non-crystalline Ta0.41As0.15Sb0.44 by ML-r²SCAN (remark: a learned potential made the glass) => low-frequency dielectric constant 21.5
NiSi3 on amorphous ZrO2 by ML-r²SCAN (remark: a learned potential made the glass; this method failed a lab check) => metal gate effective work function 3.88 eV
Au(110) (Fm-3m)/InN(10-10) (P63mc) interface by ML-r2SCAN+rVV10 with HSE06 band edges (remark: this method failed a lab check) => electron injection barrier -0.46 eV
Np2Se3 in Pnma by ML-r²SCAN => formation energy -1.91 eV atom⁻¹
MgZnS2 in P-4m2, Ba on S's site by ML-r2SCAN with HSE06 band edges (remark: further charges may be stable) => trap level Et − Ev (0/-) 3.42 eV
Ti5Si3(0001) (P63/mcm)/Sm2O2Te(103) (I4/mmm) interface by ML-r2SCAN+rVV10 with HSE06 band edges (remark: this method failed a lab check; 4f levels left out) => electron injection barrier 0.31 eV
(1 1 1)-oriented K3Np2PuSe6 surface in C2/m by ML-r²SCAN => surface energy per unit area 0.44 J/m²
(1 1 0)-oriented Ba4Ga6O13 surface in I-43m by ML-r²SCAN => ionisation energy 4.37 eV
interface of GaAs1−xPx (x = 0.625) with Al0.5625Ga0.4375As0.625P0.375, pseudomorphic on GaAs(001) by ML-HSE06 with spin–orbit coupling (remark: this method failed a lab check) => Ev(GaAs0.375P0.625) - Ev(Al0.5625Ga0.4375As0.625P0.375) 0.27 eV
amorphous Sb49La16Se35 by ML-r2SCAN+rVV10 (remark: a learned potential made the glass) => density 5.86 g/cm³
BaCr2Te4 in R-3m by ML-PBEsol with spin–orbit coupling => intrinsic resistivity at 300 K 98 uOhm cm
ScPdSb in F-43m, interstitial H by ML-DD-RSH-CAM (remark: further charges may be stable) => trap level Et − Ev (0/-) 0.07 eV
(0 1 0)-oriented NbAsO5 surface in Cc by ML-r²SCAN => ionisation energy 8.29 eV
(2 1 3)-oriented paraelectric PbBi2Nb2O9 surface by ML-r²SCAN => ionisation energy 6.10 eV
ZnGa2Se4 in I-42m by ML-r²SCAN => effective mass of a hole (m*h) 0.67 mₑ
AgCuTb2Te4 in I-4 by ML-r2SCAN+rVV10 => αV/3 at 300 K 8.9 ppm/K
Li2RuNbO6 in R3 by ML-r2SCANh => ion-clamped dielectric constant 6.64
(1 0 0)-oriented Cu24Al7Te surface in Pm-3m by ML-r²SCAN => surface energy per unit area 1.40 J/m²
non-crystalline Sr0.46Mg0.27Si0.27O1.27 by ML-HSE (remark: a learned potential made the glass) => predicted E_gap (incl. tail states) 4.86 eV
Li2IrCuH6 in P-3m1 by ML-r²SCAN => me* 0.51 mₑ
ZnCl2O4 in bilayer form by ML-r2SCAN+rVV10 (remark: this method failed a lab check) => energy per unit area required to separate the layers 0.359 J/m²
SnO2(101) (P42/mnm) covered by Ca3BiN(110) (Pm-3m), lattice match 2 by ML-r2SCAN+rVV10 (remark: this method failed a lab check) => work per unit area to separate the interface into two free surfaces 1.63 J/m²
(3 2 1)-oriented La12CoNi6 surface in Im-3 by ML-r²SCAN => surface energy per unit area 0.80 J/m²
interface of InxGa1−xAs (x = 0.25) with In0.6875Al0.1875Ga0.125P, pseudomorphic on InP(001) by ML-HSE06 with spin–orbit coupling (remark: this method failed a lab check) => Ec(In0.6875Al0.1875Ga0.125P) - Ec(In0.25Ga0.75As) 0.52 eV